ML-r²SCAN predicts that Zn2Ta [#139] has a formation energy from the elements of 0.0 eV/atom.
ML-r²SCAN gives Ni5Co12Sc7 [#215] a formation energy from the elements of -0.2 eV/atom.
ML-r²SCAN+U predicts that TiZn4O5 [#14] has a formation energy from the elements of -2.0 eV/atom.
ML-r²SCAN predicts that Ga4Pt3AgCa2 [#115] has a formation energy from the elements of -0.8 eV/atom.